These notes report only estimates from a machine-learned model of what the named methods would give, not calculations or measurements. Some random noise has been added.

Method: ML-estimated r2SCAN; property: segregation energy; structure: the Pt_i defect at the interface of Ag on Ge(111) (remark: an idealized interface); value: -1.2 eV.
In this work, the bulk-to-interface transfer energy (dopant energy at the best interface site minus that in the semiconductor) for the HfGe2/Si(110) heterointerface hosting the Nb interstitial (remark: an idealized interface) at the ML-estimated r2SCAN level is -2.1 eV.
In the ML-estimated HSE06 description of Li at an interstitial site trapped by a dopant-vacancy complex of composition P2V in Ge (Fd-3m), the neutral-interstitial binding energy is 2.0 eV.
This section concerns a single Ta interstitial paired with Zn at a site normally held by Si at nearest-neighbour distance in SiGe, ordered as zinc blende (the real alloy is random), whose association energy (energy released on pairing, with all species neutral) in ML-estimated HSE06 is 1.8 eV.
If ML-estimated HSE06 is used for interstitial Ru attached to a single Te3V defect in Si, the resulting attachment energy (one extra neutral interstitial joining a neutral cluster, positive if bound) is 1.3 eV.
In the case of the Au(001)/bixbyite-type Sc2O3(110) interface with Cl at 6.6 atoms per nm² (remark: not checked against measurements), the relaxed work of separation (impurity left on the energetically preferred surface) from ML-estimated r2SCAN is 0.5 J/m2.
